Learned estimates of DFT results for possibly hypothetical materials.

At the ML-r2SCAN+rVV10 level, tetragonal Al2PbZnBi4Sb2 (I-4m2) shows a rigidity modulus of 20.6 GPa.